These calculated values have been blurred a little, so none is exact

InGaAs2 in P-4m2, N migration by the interstitial mechanism, ordered zinc-blende, charge 0, unpaired electrons: 1
functional: approximate r²SCAN
remark: In r2SCAN, at the highest saddle, a mostly filled level lies 0.45 eV above the host's conduction edge, so with that method's gap the defect may not hold this charge there
migration barrier within the (0 0 1) plane: 1.32 eV

ZnSe in F-43m, No. 216, migration of the titanium interstitial, zinc-blende, q=+2, unpaired electrons: 2
functional: approximate r²SCAN
remark: The search reached its limit of time before it had tried every likely hop, so a lower path is likelier than usual
Em (3D): 1.43 eV

GaN in P63mc, No. 186, migration of the bromine interstitial, wurtzite, q=+1
functional: approximate r²SCAN
remark: In r2SCAN a form with the displaced host atom further from the guest, or the host further rearranged, lies up to 0.2 eV below the lowest compact form
migration barrier within the (0 0 1) plane: 1.59 eV

GeO2 in P3121, Ta migration by the interstitial mechanism, α-quartz, charge +2, unpaired electrons: 1
functional: approximate HSE06
remark: In r2SCAN a form with the displaced host atom further from the guest, or the host further rearranged, lies up to 0.3 eV below the lowest compact form
ΔEm ([0 0 1] direction): 0.73 eV

Al2O3 in R-3c, Ga migration by the interstitial mechanism, corundum, charge +1
functional: approximate r²SCAN
Em (3D): 1.76 eV

Sc2O3 in Ia-3, No. 206, diffusion of scandium-site boron via scandium vacancies, bixbyite, q=-3
functional: approximate r²SCAN
Em (3D): 2.56 eV